## Pt<sub>3</sub>Sn(111)/strontium orthotitanate (001) stack
ML-r²SCAN+rVV10 results
remark: this method failed a lab check
separation work: 1.12 J m-2

## KRbTa<sub>2</sub>Sb<sub>4</sub>O<sub>12</sub> (Pmm2), 300 K
ML-DFT-r2SCAN results
isotopically pure lattice thermal conductivity: 1.72 W/m·K

## yttrium chloride (YCl<sub>3</sub>) (P6<sub>3</sub>/m)
ML-DFT-HSE06 results
electronic part of the relative permittivity (ε<sub>el</sub>): 3.35

## FeIr<sub>4</sub>In<sub>3</sub> (Im-3m)
ML-DFT-r2SCAN results
bulk elastic modulus: 212 GPa

## Ca<sub>6</sub>Ga<sub>4</sub>Sn<sub>3</sub>Ge<sub>3</sub> (Cmcm)
ML-DFT-r2SCAN results
rigidity modulus: 32.0 GPa

## (001)-oriented Sr<sub>2</sub>CoPdIn<sub>4</sub> surface (Amm2)
an ML model of the study of adsorption in HSE06+D4 (starting from r²SCAN's structures) results
HSE06+D4 adsorption energy of hydrogen: -0.40 eV

## Ca<sub>2</sub>Si<sub>2</sub>Sb<sub>3</sub>P (C2)
ML-r²SCANh results
electronic part of the relative permittivity (ε<sub>el</sub>): 10.2

## Ga5Al3As8 (P-4), (100) surface
ML-DFT-r2SCAN results
surface energy γ: 0.82 J m-2

## Sr<sub>4</sub>Ca<sub>2</sub>Ce<sub>4</sub>Sc<sub>2</sub>O<sub>15</sub> (P2<sub>1</sub>)
ML-DFT-r2SCAN results
formation energy: -3.46 eV per atom

## glassy Al<sub>0.5</sub>Y<sub>0.5</sub>O<sub>1.306</sub>N<sub>0.129</sub>
ML-r²SCAN+rVV10 results
remark: a learned potential made the glass
ρ: 4.24 g/cm^3

## (010)-oriented Li<sub>6</sub>Cu<sub>3</sub>AsP<sub>2</sub> surface (Pc)
ML-DFT-r2SCAN results
ionization potential: 3.27 eV

## SrCoSnO3 (I41/amd)
ML-DFT-r2SCAN results
m<sub>e</sub>*: 0.75 m_e

## Ca0.5Pb0.5HfO3/Ba0.5Sr0.5Hf0.75Ti0.25O3 on SrTiO3(001)
an ML model of a dielectric-dependent hybrid+SOC results
remark: this method failed a lab check
VBO (Ca<sub>0.5</sub>Pb<sub>0.5</sub>HfO<sub>3</sub> relative to Ba<sub>0.5</sub>Sr<sub>0.5</sub>Hf<sub>0.75</sub>Ti<sub>0.25</sub>O<sub>3</sub>): 1.46 eV

## amorphous Si90La6Ge4 oxide
ML-r²SCAN with HSE06's shift results
remark: a learned potential made the glass; this method failed a lab check
estimated optical band gap (Tauc): 6.71 eV

## palladium(111)/bismuth oxyiodide monolayer
ML-r²SCAN+rVV10 results
unrelaxed W<sub>sep</sub>: 0.88 J m-2

## zirconium (Zr) (P6<sub>3</sub>/mmc), Ge at infinite dilution
ML-DFT-r2SCAN results
solution energy relative to the elemental solute: -1.07 eV